an ML model of a dielectric-dependent hybrid + spin-orbit coupling predicts that the NaSbO3/Ba0.5Ca0.5Sn0.75Ti0.25O3 interface, pseudomorphic on Sr0.5Pb0.5TiO3(001) (remark: this method failed a lab check) has a hole barrier from the first layer into the second of -0.34 eV.
an ML model of a dielectric-dependent hybrid + spin-orbit coupling gives the PbSn0.5Ti0.5O3/Ba0.5Pb0.5HfO3 interface, pseudomorphic on KTaO3(001) (remark: this method failed a lab check) a hole barrier from the first layer into the second of 0.24 eV.
ML-r2SCAN with HSE06 band edges predicts that Ga_Zn in As2O8Zn3 (space group P2_1/c, no. 14) (growth conditions giving the lowest defect formation energy) (remark: further charges may be stable) has a formation energy with Fermi level in mid gap of -0.13 eV.
ML-r2SCAN+U gives v_O⁰ in As2NiO10Ti2 (space group P2_1/c, no. 14) (oxygen-rich environment) a formation energy of 2.51 eV.
ML-r2SCAN meta-GGA gives Ag2Al3Ga2 (space group P-1, no. 2) an estimated band gap of 0.00 eV.
ML-r2SCAN+rVV10 gives SiO2(100) (P4_12_12) with an orthorhombic NaAlF4(010) overlayer (remark: this method failed a lab check) a work of separation of 1.34 J/m².
ML-r2SCAN+rVV10 predicts that 2L-Ca2SbTe2 (remark: this method failed a lab check) has a work of separation of 0.316 J/m².
ML-r2SCAN+rVV10 with HSE06 band edges predicts that the monoclinic ZrO2(110)/trigonal CaZn2As2(0001) heterojunction has a valence offset (film less substrate) of -3.62 eV.
ML-r2SCAN meta-GGA predicts that v_La⁰ in La2S7Sn2 (space group Fd-3m, no. 227) (lanthanum-rich environment) has a formation energy of 8.77 eV.
ML-r2SCAN+rVV10 predicts that a neutral Se vacancy in Se (space group P3121) (Se-rich) has a formation energy of 1.08 eV.
ML-r2SCAN with HSE06 band edges predicts that As_Sn in As2SnZn (space group I-42d, no. 122) (growth conditions giving the lowest defect formation energy) (remark: further charges may be stable) has a formation energy with Fermi level in mid gap of 0.79 eV.
ML-r2SCAN+rVV10 on a learned potential's paths gives Bi migration by the interstitial mechanism in Bi (space group R-3m) (path: the easiest) a migration barrier of 0.13 eV.
ML-r2SCAN meta-GGA predicts that a (101)-oriented O5Ti2Tl2 surface (space group C2/m, no. 12) has an ionization energy of 5.70 eV.
ML-r2SCAN meta-GGA predicts that CdAl3Sb3Te (space group Pmm2) has a static dielectric constant of 11.5.
ML-r2SCAN+rVV10 predicts that SiO2-B2O3-TiO2-La2O3 glass (24.8 mol% TiO2, 19.6 mol% B2O3 and 11.1 mol% La2O3, balance SiO2) (remark: a learned potential made the glass) has a Young's modulus of 65 GPa.
ML-r2SCAN meta-GGA gives a dilute Ba impurity in Pd (space group Fm-3m, no. 225) a heat of solution from its element of 0.56 eV.
ML-r2SCAN meta-GGA predicts that a (001)-oriented Cu2Si2Tb surface (space group I4/mmm, no. 139) has a surface energy of 1.95 J/m2.
ML-r2SCAN meta-GGA gives the amorphous SiO2/HfO2 interface modified by an oxide layer of 50 at.% Ba and 50 at.% Ca on a cation basis (remark: a learned potential made the glass; this method failed a lab check; the HfO2 is largely crystalline) a threshold shift of -1.181 V.
ML-r2SCAN with hybrid band edges predicts that the a-PO0.91N0.39/Si interface (remark: a learned potential made the glass; this method failed a lab check) has an electron barrier of 3.57 eV.
ML-r2SCAN+rVV10 gives amorphous Al69Na20B11 oxide (remark: a learned potential made the glass) a Young's modulus of 99 GPa.
ML-r2SCAN meta-GGA gives Hf6S4Zn (space group Cmcm, no. 63) a plasma frequency of 2.70 eV.
ML-r2SCAN meta-GGA gives Ag2RhS6V2 (space group P-1, no. 2) a static dielectric constant of 15.0.
ML-r2SCAN meta-GGA predicts that a (100)-oriented Cu2InTh2 surface (space group P2_1/m, no. 11) has a surface energy of 1.23 J/m2.
ML-r2SCAN meta-GGA predicts that RbLiGeF6 (space group P312) has an estimated band gap of 7.23 eV.
ML-r2SCAN meta-GGA predicts that a (301)-oriented Cu3LaO12Pd4 surface (space group Im-3, no. 204) has a work function of 5.68 eV.
an ML model of a dielectric-dependent hybrid + spin-orbit coupling gives the β-Al1.25Ga0.75O3/β-Al0.75In0.5Ga0.75O3 interface, pseudomorphic on β-Al1.25In0.5Ga0.25O3(−201) (remark: this method failed a lab check) a hole barrier from the first layer into the second of -0.51 eV.
ML-r2SCAN with HSE06 band edges predicts that Cr_Bi in Bi6HfO16P2 (space group C2, no. 5) (growth conditions giving the lowest defect formation energy) (remark: further charges may be stable) has a formation energy with Fermi level in mid gap of 1.56 eV.
ML-r2SCAN meta-GGA predicts that N2SiZr3 (space group P6_3/mmc, no. 194) has an estimated band gap of 0.00 eV.
ML-r2SCAN with HSE06's shift gives amorphous Si84Sr16 oxynitride with 49% N (remark: a learned potential made the glass; this method failed a lab check) an estimated Tauc gap of 5.03 eV.
ML-r2SCAN meta-GGA gives Fe5Ga4Mn3Ni6Zn12 (space group P4_2/mmc, no. 131) a bulk modulus of 128 GPa.
ML-r2SCAN meta-GGA gives v_Se⁰ in GeNa2Se4Zn (space group I-42m, no. 121) (selenium-rich environment) a formation energy of 1.72 eV.
ML-RPBE gives a (001)-oriented Co2Mo surface (space group Immm, no. 71) a surface energy of 2.40 J/m2.